Machine-learning estimates for real and hypothetical materials (not first-principles results)

When amorphous B93Al7 oxide is calculated with an ML model of a learned potential, the volumetric mass density is 2.2 g cm⁻³.
We ran ML-r²SCAN+rVV10 with HSE06 band edges on TiAl(101) on a SrO(001) (rock salt type) substrate and found that its n-type SBH is 1.0 eV.
We ran ML-r2SCAN on Au2Be [I4/mmm] and found that its plasma energy is 8.7 eV.
We ran ML-r²SCAN+rVV10 on Cd(0001) on a Mo2C(110) (ζ-Fe2N type) substrate (remark: this method failed a lab check) and found that its ideal work of separation (W_sep) is 2.4 J/m².